These calculated values have been blurred a little, so none is exact

When the Cuᵢ–Sr_Hf pair in monoclinic hafnium(IV) oxide [P2₁/c, No. 14] is calculated with approximate HSE06, the binding energy of the complex ((Sr_Hf-Cuᵢ)′ from Sr_Hf′′ + Cuᵢ•, isolated defects minus complex) is 0.63 eV.

We ran approximate HSE06 on Sc on Si's site next to a vacancy of C in 4H-SiC [P63mc] and found that its binding energy of the complex ((Sc_Si-Vac_C)′′ from Sc_Si′ + Vac_C′, isolated defects minus complex) is 2.5 eV.